Surrogate-model predictions

Formula & Method & Remark & Interfacial work of separation [J/m^2] \\
\hline
Rh (100) [Fm-3m]/PtSn (10-10) [P6_3/mmc] stack & ML-r2SCAN+rVV10 & - & 3.2 \\
Ir2P (110) [Fm-3m]/Si2N2O (100) [Cmc2_1] stack & ML-r2SCAN+rVV10 & this method failed a lab check: work of separation & 2.3 \\
HfSiS (001) [P4/nmm]/Al (111) [Fm-3m] stack & ML-r2SCAN+rVV10 & - & 0.6 \\
BaTe2 (112) [I4/mcm]/RbSmSe2 (10-11) [R-3m] stack & ML-r2SCAN+rVV10 & - & 0.5 \\
Cmcm YGe(001) on P63/mmc Ti2InN(0001) & ML-r2SCAN+rVV10 & - & 2.9 \\
interface between Ir (111) and B-ended MgB2 (0001) & ML-r2SCAN+rVV10 & this method has passed no lab check, and failed one on pairs that react & 4.9 \\
BaO (100) [Fm-3m]/BaMoO4 (001) [I4_1/a] stack & ML-r2SCAN+rVV10 & - & 0.7 \\
AuSn4 (001) [Ccce]/Yb (111) [Fm-3m] stack & ML-r2SCAN+rVV10 & - & 2.1 \\
Li (100) [Im-3m]/SrTiO3 (100) [Pm-3m] stack & ML-r2SCAN+rVV10 & this method failed a lab check: work of separation & 1.7 \\
Fm-3m Rh(100) on Fm-3m CdF2(111) & ML-r2SCAN+rVV10 & this method failed a lab check: work of separation & 0.9 \\
TaN (10-10) [P-6m2]/BaHI (001) [P4/nmm] stack & ML-r2SCAN+rVV10 & this method failed a lab check: work of separation & 0.2 \\
BaMg2Bi2 (0001) [P-3m1]/Ca3BN3 (110) [P4/mmm] stack & ML-r2SCAN+rVV10 & - & 1.4 \\
InAs (110) [F-43m]/ZrO2 (001) [P4_2/nmc] stack & ML-r2SCAN+rVV10 & - & 0.5 \\
Pm-3m HoTl(111) on Fm-3m TiC(100) & ML-r2SCAN+rVV10 & - & 2 \\
Sb (0001) [R-3m]/PrAlO3 (01-12) [R-3c] stack & ML-r2SCAN+rVV10 & this method failed a lab check: work of separation & 0.6 \\
Fm-3m CeO2(111) on P63mc ZnO(0001)B & ML-r2SCAN+rVV10 & - & 1.4 \\